ML-DFT (r2SCAN) predicts that hexagonal CaAu2B (No. 180) has a mean vibrational frequency of 209 cm^-1.
ML-DFT (r2SCAN) gives orthorhombic MgB2O4 (No. 74) a mean vibrational frequency of 630 cm^-1.